Surrogate-model predictions

compound	theory	remark	work of separation [J/m²]
Ti2GaN(10-10) covered by Nb(110)	surrogate r²SCAN+rVV10	-	2.28
CoCr2O4(110) covered by monoclinic Al2O3(100)	surrogate r²SCAN+rVV10	-	0.87
PtS(100) covered by CaSO4(100)	surrogate r²SCAN+rVV10	-	0.38
Pa-3 PdAs2(100) on P4/mmm FeNi(101)	surrogate r²SCAN+rVV10	-	2.61
Cu2ZnGeSe4(001) covered by InGaN2(100) [wurtzite (11-20)]	surrogate r²SCAN+rVV10	-	1.36
BaI2(101) covered by MoSi2(101)	surrogate r²SCAN+rVV10	this method failed a lab check: work of separation	0.56
Rb2CaH4(001) covered by CoSi(100)	surrogate r²SCAN+rVV10	this method failed a lab check: work of separation	1.18
P6222 NbGe2(0001) on R-3m TlBiS2(0001)	surrogate r²SCAN+rVV10	this method failed a lab check: work of separation	0.65
V(110) on MgB2(10−11) (aluminium diboride structure)	surrogate r²SCAN+rVV10	this method has passed no lab check, and failed one on pairs that react	4.37
Al(110) covered by FePt(100)	surrogate r²SCAN+rVV10	-	4.54
BaWO4(001) covered by ZrPtGe(100)	surrogate r²SCAN+rVV10	this method failed a lab check: work of separation	1.65
BaS3(101) covered by LaCuO2(11-20)	surrogate r²SCAN+rVV10	-	0.62
film of K(110) on rock salt-structured ZrN(110)	surrogate r²SCAN+rVV10	this method has passed no lab check, and failed one on pairs that react	0.96
Ti3O(10-10) covered by VRh3(111)	surrogate r²SCAN+rVV10	-	4.41
film of Ir(001) on α-MoB-structured MoB(112)	surrogate r²SCAN+rVV10	this method has passed no lab check, and failed one on pairs that react	5.31
R-3m PdCoO2(0001) on R-3m CuAlO2(11-20)	surrogate r²SCAN+rVV10	this method failed a lab check: work of separation	2.26
P63mc Ru7B3(0001) on P-3m1 CaCd2As2(0001)	surrogate r²SCAN+rVV10	this method failed a lab check: work of separation	2.63
GaSb(110) covered by TiNiSn(110)	surrogate r²SCAN+rVV10	-	2.48
Co2AlSi2(11-20) covered by Cu(100)	surrogate r²SCAN+rVV10	-	3.06
Ibam Ba2ZnSb2(010) on P-421m BaS3(001)	surrogate r²SCAN+rVV10	-	0.54
P63/mcm Zr5Si3(10-10) on I-42d ZnSiAs2(110)	surrogate r²SCAN+rVV10	this method failed a lab check: work of separation	2.71
hexagonal BN(0001) covered by Ag3Sn(001)	surrogate r²SCAN+rVV10	this method failed a lab check: work of separation	0.35
PrAlO3(01-12) covered by SrWO4(001)	surrogate r²SCAN+rVV10	-	1.31
TiW(100) [bcc (100)] covered by Hf(0001)	surrogate r²SCAN+rVV10	-	3.98
Y2BiO2(101) covered by PtAl(111)	surrogate r²SCAN+rVV10	-	1.96
Pt(110) covered by RhTe(10-10)	surrogate r²SCAN+rVV10	-	2.51
cubic GeTe(110) covered by GaSb(100)	surrogate r²SCAN+rVV10	-	0.54
CrSi2(10-10) covered by Hf2Si(101)	surrogate r²SCAN+rVV10	this method failed a lab check: work of separation	4.52
film of Sb(0001) on thortveitite-structured Y2Si2O7(111)	surrogate r²SCAN+rVV10	this method failed a lab check: a work of adhesion's change between two substrates	0.35
WSi2(001) covered by Li(111)	surrogate r²SCAN+rVV10	-	2.31
cubic CuI(100) covered by Te(10-10)	surrogate r²SCAN+rVV10	-	0.33
BeS(110) covered by Sr3SnO(110)	surrogate r²SCAN+rVV10	this method failed a lab check: work of separation	0.52